Wherever a method is named below, the value is a machine-learned estimate of what it would give, not a calculation or measurement. Some random noise has been added.

Estimated r2SCAN puts the interface segregation energy (lowest-energy interface site minus semiconductor bulk site) for the Fe interstitial at the interface of Re on Si(111) (remark: an idealized interface) at about -2.6 eV.
For an overlayer of NiAl(110) on Al-ended 211 MAX-type Ti2AlC(0001) with 4.5e14 O atoms per square centimetre at the buried interface (remark: this method has passed no lab check, and failed one on pairs that react), estimated r2SCAN+rVV10 gives the interfacial work of separation (both surfaces relaxed, impurity retained by the one that binds it more strongly) as 2.32 J/m².
This section concerns the W_i defect at an interface site in the amorphous Ba0.8La0.2O1.1/Si(001) stack (remark: an idealized interface; a learned potential made the glass), whose solute segregation energy (energy with the dopant at its preferred interface site less that with it in the semiconductor) in estimated r2SCAN is -1.10 eV.
The short answer is that the estimated HSE06 pair binding energy (energy of the isolated neutral defects minus that of the neutral pair) for the Pd-on-Si substitution as a nearest neighbour of substitutional Ga on the Ge site in SiGe is about 0.4 eV.
With exchange and correlation described by estimated HSE06, the defect-pair binding energy for an extra Mn atom between lattice sites in the first coordination shell of substitutional W on the Ga site in GaAs (F-43m) (remark: all defects neutral) is 1.6 eV.
For Be on a host lattice site at the interface of Nb3Ge (A15) on SiGe(110) (remark: an idealized interface), the interface segregation energy expected from estimated r2SCAN is -1.7 eV.
The value we adopt for the estimated r2SCAN+rVV10 relaxed separation work (lower of the values for leaving the impurity on the film or on the substrate) of the Bi(0001)/V-ended aluminium diboride-type VB2(0001) junction incorporating 1.86 ML of B (remark: this method has passed no lab check, and failed one on pairs that react) is 0.9 J/m².
The estimated HSE06 result for the pair binding energy (energy of the isolated neutral defects minus that of the neutral pair) of the nearest-neighbour configuration of Nb occupying one W site and Hf at a site normally held by W in bulk 2H-WSe2 is 0.28 eV.
With exchange and correlation described by estimated r2SCAN, the work of separation after relaxation for an overlayer of Sn(100) on anti-anatase-type Mo2N(100) with 7.0 atoms/nm² of Cl at the buried interface (remark: not checked against measurements) is about 0.1 J/m².
When Sr2TiO4(001) (K2NiF4 structure) covered first with 4.4 atoms/nm² of S and then with CuZn(110) (remark: not checked against measurements) is treated with estimated r2SCAN, the relaxed separation work is 0.10 J/m2.
As for a single Ti interstitial sitting between the Cr3Ga film and the Si(001) surface (remark: an idealized interface), the interfacial segregation energy with estimated r2SCAN comes out at -2.6 eV.
[estimated r2SCAN] The film-substrate work of separation (including relaxation, with the impurity remaining on the surface where it is more stable) for an interface holding 2.5e14 P atoms per square centimetre between Sb(0001) and C-ended ζ-Fe2N-type W2C(110) (remark: not checked against measurements) is 0.3 J/m2.
The neutral-pair binding energy obtained with estimated HSE06 for SnO2 (P42/mnm) with substitutional Co on the Sn site sitting right next to the Si_O substitutional defect is 1.9 eV.
Note that the estimated r2SCAN+rVV10 relaxed adhesion energy (work per area to split the interface, minimized over which surface keeps the impurity) for an interface holding 4.6 atoms/nm² of C between Co(0001) and WO3(001) (monoclinic tungsten trioxide structure) (remark: this method failed a lab check: a work of adhesion's change between two substrates) is 0.8 J/m2.
If estimated HSE06 is used for an extra Cl atom between lattice sites attached to a single In2V defect in Si (Fd-3m) (remark: all defects neutral), the resulting interstitial-to-cluster binding energy is about 3.8 eV.
For a single S interstitial and one H atom in place of a host F atom on neighbouring sites in fluorite CaF2, the pair binding energy (neutral charge states, negative if unbound) at the estimated HSE06 level of theory is 3.6 eV.
